Learned estimates of DFT results for real and hypothetical materials (not simulated directly)

a (11-21)-oriented epsilon-W$_2$C surface was studied in an ML model of the study of adsorption in HSE06 (starting from r²SCAN's structures), where its E$_{ads}$(H) from HSE06 equals -1.13 eV. the interface of CdSe with AlSb (substrate: ZnTe(001)) was studied in ML-HSE06+SOC (remark: this method failed a lab check), where its valence band discontinuity ΔE$_v$ (positive if higher in CdSe) equals -1.21 eV. P-4m2 InGaSb2(001) [zincblende (100)] on Pa-3 RuSe2(100) was studied in ML-r²SCAN+rVV10 with HSE06 band edges, where its valence band discontinuity ΔE$_v$ (positive if higher in InGaSb$_2$) equals 1.18 eV. Within ML-r2SCAN meta-GGA, the (001) surface of Cs5InTe3 [P1] is found to have an E$_{surf}$ of 0.15 J/m². Within ML-HSE06 hybrid DFT, K$_3$GdSi$_3$O$_8$(OH)$_2$ [Pnma] is found to have a predicted electronic band gap of 6.33 eV. Within ML-r2SCAN meta-GGA, a (31-2)-oriented Mg$_4$NiO$_5$ surface [C2/m] is found to have a valence band maximum below the vacuum level of 4.65 eV. Within ML-HSE06 hybrid DFT, MnFe$_3$F$_{10}$ [P321] is found to have an ε$_∞$ of 2.64. the interface of In$_{0.5}$Al$_{0.0625}$Ga$_{0.4375}$As with In$_{0.1875}$Al$_{0.0625}$Ga$_{0.75}$As (substrate: InP(001)) was studied in ML-HSE06+SOC (remark: this method failed a lab check), where its conduction band discontinuity ΔE$_c$ (positive if higher in In$_{0.1875}$Al$_{0.0625}$Ga$_{0.75}$As) equals 0.08 eV. Within an ML model of a learned potential, melt-quenched amorphous Ge$_{0.15}$Si$_{0.21}$Te$_{0.17}$Se$_{0.47}$ is found to have a density (d) of 3.79 g/cm³. Within ML-r²SCAN+rVV10, a (112)-oriented Mg$_4$ThSbTe$_4$ surface [I4/m] is found to have a work function φ of 3.33 eV. a (010)-oriented Na$_2$MgSnSe$_4$ surface [Pc] was studied in ML-RPBE, where its DFT-RPBE adsorption energy E$_{ads}$ of N equals 2.10 eV. TiPt8 on InGaP2(001) was studied in ML-r²SCAN with HSE06 band edges (remark: this method failed a lab check), where its Schottky barrier Φ$_n$ equals 0.85 eV.